Cs₃K₃AsPtO₈ (I4/mmm, no. 139), Ba_Cs defect, in the growth that favours it most | ML-r2SCAN with HSE06 band edges (remark: further charges may be stable) | midgap formation energy: 0.27 eV
PbHo₂S₄ (Pnma, no. 62), Gd_Pb defect | ML-r2SCAN+rVV10 with HSE06 band edges (remark: further charges may be stable; 4f levels left out) | (+1/0) defect level above the top of the valence band: 2.72 eV